* tetragonal BBi2O4Br (P4/mmm, No. 123), at 300 K: ML-r2SCAN phonon thermal conductivity of the isotopically pure crystal 4 W/m·K